{"formula": "ThCu3", "sg": "R-3m", "xc": "ML-r²SCAN", "d(log moment)/d(log volume)": 2.03}
{"formula": "Hf3Ti2MnAl3Co", "sg": "P4/mmm", "xc": "ML-r²SCAN", "d(log moment)/d(log volume)": 3.25}